crystalline Hf₃AlN₄ on top of a-Al₂O₃ / ML-DFT-r2SCAN (remark: a learned potential made the glass; this method failed a lab check) / effective gate work function φm,eff 4.5 eV
Ti₃Y on top of a-ZrO₂, with 7 interfacial O atoms per nm² / ML-DFT-r2SCAN (remark: a learned potential made the glass; this method failed a lab check) / effective gate work function φm,eff 3.5 eV